| crystal | theory | Schottky barrier height for electrons [eV] |
|---|---|---|
| Zr(0001) deposited on ZnF2(100) (rutile structure) | ML-r2SCAN+rVV10 with HSE06 band edges | 1.00 |
| La(111) deposited on TiO2(001) (anatase structure) | ML-r2SCAN+rVV10 with HSE06 band edges | -0.02 |
| Re(0001) deposited on SiC(110) (zinc blende structure) | ML-r2SCAN+rVV10 with HSE06 band edges | 0.61 |
| Pb(111) deposited on LaGaO3(100) (orthorhombic perovskite structure) | ML-r2SCAN+rVV10 with HSE06 band edges | 1.77 |
| CuZn(110) deposited on SrO(110) (rock salt structure) | ML-r2SCAN+rVV10 with HSE06 band edges | 1.69 |
| Bi(0001) deposited on BaWO4(101) (scheelite structure) | ML-r2SCAN+rVV10 with HSE06 band edges | 3.30 |
| Pt(001) on Na2O(111) (antifluorite structure) | ML-r2SCAN+rVV10 with HSE06 band edges | 2.57 |
| Nb(110) deposited on BaWO4(001) (scheelite structure) | ML-r2SCAN+rVV10 with HSE06 band edges | 1.48 |
| Zn(0001) deposited on GeO2(0001) (quartz structure) | ML-r2SCAN+rVV10 with HSE06 band edges | 0.34 |
| Cr(110) deposited on La2SiO5(100) (X1 oxyorthosilicate structure) | ML-r2SCAN+rVV10 with HSE06 band edges | 2.02 |
| Ba(110) deposited on YAlO3(010) (orthorhombic perovskite structure) | ML-r2SCAN+rVV10 with HSE06 band edges | 2.85 |
| Cu(111) deposited on ZrO2(110) (polar orthorhombic hafnia structure) | ML-r2SCAN+rVV10 with HSE06 band edges | 2.25 |
| CuAu(101) deposited on Sr-terminated SrHfO3(101) (orthorhombic perovskite structure) | ML-r2SCAN+rVV10 with HSE06 band edges | 2.98 |
| Zn(0001) deposited on NaTaO3(001) (orthorhombic perovskite structure) | ML-r2SCAN+rVV10 with HSE06 band edges | 0.13 |
| Mo(110) on GaN(10−10) (wurtzite structure) | ML-r2SCAN+rVV10 with HSE06 band edges | 1.13 |
| CuAu(101) deposited on KBr(001) (rock salt structure) | ML-r2SCAN+rVV10 with HSE06 band edges | 2.63 |